Machine-learning estimates for possibly hypothetical materials:

Compound, Space group, Theory, Remark, Result
NiPtO3, R3c, ML-r2SCAN+U and HSE06, -, high-frequency dielectric constant 7.73
PdCoO₂(0001) on LiO(101̄2), -, ML-r2SCAN+rVV10, this method failed a lab check, work of separation 3.69 J m-2